Values estimated by a neural network for possibly hypothetical materials.

ML-DFT (r2SCAN) gives RuTi on amorphous ZrO2 (remark: a learned potential made the glass) an ideal work of separation with unrelaxed surfaces of 3.49 J/m^2.